Learned estimates of DFT results.

[ML-r2SCAN+rVV10] hexagonal nickel telluride (Ni3Te5) (P63/mmc, no. 194): optical dielectric constant (real part, 633 nm) = -11.6
[ML-r2SCAN meta-GGA] orthorhombic magnesium scandium hydride (MgSc2H3) (Cmmm, no. 65): optical dielectric constant (real part, 633 nm) = 1.7
[ML-r2SCAN meta-GGA] Pd2Ni (I4/mmm): optical dielectric constant (real part, 633 nm) = -15.9
[ML-r2SCAN meta-GGA] monoclinic Sc-Mg-Ag compound ScMg2Ag8 (C2/m, no. 12): optical dielectric constant (real part, 633 nm) = -13.9
[ML-r2SCAN meta-GGA] hexagonal lanthanum iridium arsenide (LaIrAs) (P-62m, no. 189): optical dielectric constant (real part, 633 nm) = 8.9
[ML-r2SCAN meta-GGA] tetragonal La-Ca-Pt-Mg compound La2Ca3PtMg4 (P-4m2, no. 115): optical dielectric constant (real part, 633 nm) = -8.6
[ML-r2SCAN meta-GGA] hexagonal Y-Ag-Au compound YAgAu (P-6m2, no. 187): optical dielectric constant (real part, 633 nm) = -11.8
[ML-r2SCAN meta-GGA] Mg3IrAl3Ag2 (P-62m): optical dielectric constant (real part, 633 nm) = -9.1
[ML-r2SCAN meta-GGA] tetragonal Ta-Au-Al compound TaAu5Al (P4/mmm, no. 123): optical dielectric constant (real part, 633 nm) = -7.9
[ML-r2SCAN meta-GGA] Ba2PdF3 (Pmm2): optical dielectric constant (real part, 633 nm) = 3.5
[ML-r2SCAN+rVV10] triclinic lutetium indium bismuth telluride (Lu9In3Bi4Te2) (P-1, no. 2): optical dielectric constant (real part, 633 nm) = 6.0
[ML-r2SCAN meta-GGA] tetragonal LaOAl5 (P4/mmm, no. 123): optical dielectric constant (real part, 633 nm) = -6.7
[ML-r2SCAN meta-GGA] tulameenite (FePt2Cu): optical dielectric constant (real part, 633 nm) = -3.7
[ML-r2SCAN meta-GGA] Ti2MoIn (P4/mmm): optical dielectric constant (real part, 633 nm) = 11.0
[ML-r2SCAN meta-GGA] monoclinic Y-Hf-Pd-Rh compound Y2Hf4Pd3Rh3 (C2/m, no. 12): optical dielectric constant (real part, 633 nm) = -0.1
[ML-r2SCAN meta-GGA] tetragonal Ga-Co-Pd-Rh compound Ga12Co10PdRh (P-42m, no. 111): optical dielectric constant (real part, 633 nm) = 1.5
[ML-r2SCAN meta-GGA] monoclinic Ba12SnSb2Pt6Au3 (C2/m, no. 12): optical dielectric constant (real part, 633 nm) = 2.6
[ML-r2SCAN meta-GGA] tetragonal strontium platinum iridium silicide (Sr2PtIr3Si4) (P-4m2, no. 115): optical dielectric constant (real part, 633 nm) = -8.6
[ML-r2SCAN meta-GGA] Ti4MoNi5Te5 (R3m): optical dielectric constant (real part, 633 nm) = 16.4
[ML-r2SCAN meta-GGA] trigonal Hf3AlCN (P-3m1, no. 164): optical dielectric constant (real part, 633 nm) = 1.3
[ML-r2SCAN meta-GGA] tetragonal N2ZnAg3Sn4 (P-4m2, no. 115): optical dielectric constant (real part, 633 nm) = -0.4
[ML-r2SCAN meta-GGA] MgPt4Si3 (Pmma): optical dielectric constant (real part, 633 nm) = 4.1
[ML-r2SCAN+rVV10] tetragonal La-Cu-Mn-Nb compound La4CuMn2Nb8 (I-42m, no. 121): optical dielectric constant (real part, 633 nm) = -6.0
[ML-r2SCAN meta-GGA] trigonal titanium zinc aluminum nitride (Ti2ZnAlN) (P3m1, no. 156): optical dielectric constant (real part, 633 nm) = 3.8
[ML-r2SCAN meta-GGA] Y4SAsN (Cmcm): optical dielectric constant (real part, 633 nm) = -0.3
[ML-r2SCAN meta-GGA] hexagonal Fe-Zr-Ga compound FeZr3Ga2 (P63/mmc, no. 194): optical dielectric constant (real part, 633 nm) = 3.5
[ML-r2SCAN meta-GGA] La3Ti2Al7Co3 (Pmm2): optical dielectric constant (real part, 633 nm) = 1.8
[ML-r2SCAN meta-GGA] hexagonal Mg-Hg-Al compound MgHg2Al (P63/mmc, no. 194): optical dielectric constant (real part, 633 nm) = -12.6
[ML-r2SCAN meta-GGA] half-Heusler DyPtBi: optical dielectric constant (real part, 633 nm) = 17.1
[ML-r2SCAN meta-GGA] YMg5Ag2 (Immm): optical dielectric constant (real part, 633 nm) = -13.2
[ML-r2SCAN meta-GGA] Sr2P3CuSb4 (P-4m2): optical dielectric constant (real part, 633 nm) = 3.3
[ML-r2SCAN meta-GGA] tetragonal Nb-Pd-Zn compound NbPdZn2 (P4/mmm, no. 123): optical dielectric constant (real part, 633 nm) = -3.6